Compound, Symmetry, System, Theory, Remark, Result
rhombohedral LaYMg2Au4, No. 166, -, ML-DFT-r2SCAN, -, Drude plasma frequency 4.64 eV
BaCu9Au4, I4/mcm, -, ML-DFT-r2SCAN, -, G-modulus 34.5 GPa
rhombohedral ZnGeSiO5, No. 160, "Zn self-interstitial, in the growth regime where the defect forms most readily", ML-r2SCAN with HSE06 band edges, further charges may be stable, defect formation energy E^f for a mid-gap Fermi level 1.53 eV
"junction between InAs0.9375P0.0625 and In0.625Al0.375P, pseudomorphic on GaAs0.5625Sb0.4375(001)", -, -, ML-HSE06 + spin-orbit coupling, this method failed a lab check, conduction band offset of the second layer with respect to the first layer 0.94 eV
ML GaS/As(0001), -, -, ML-r2SCAN+rVV10 with HSE06 band edges, this method failed a lab check, n-type barrier height 0.76 eV
rhombohedral Ca2LaNbO6, No. 146, -, ML-DFT-r2SCAN, -, estimated bandgap 4.29 eV
monoclinic Li3Cu2Al5S10, No. 4, -, ML-DFT-r2SCAN, -, ΔE_f -1.25 eV/atom
trigonal CsTaFe2Si2, No. 164, (0001) facet, ML-DFT-r2SCAN, -, work function 1.71 eV
Sr2Mg2Cd2NiO7, R-3m, -, ML-DFT-r2SCAN, -, estimated bandgap 1.52 eV
tetragonal Be(SCN)2, No. 115, -, ML-DFT-r2SCAN, -, hole effective mass m_p* 1.24 mₑ
triclinic SrMgNi(PO4)2, No. 2, -, ML-r2SCAN+U, -, bulk modulus B_0 89 GPa
Zr3Ni on amorphous HfO2 with 7 O/nm² between them, -, -, ML-DFT-r2SCAN, a learned potential made the glass, work of separation with slabs frozen at the interface geometry 3.42 J/m2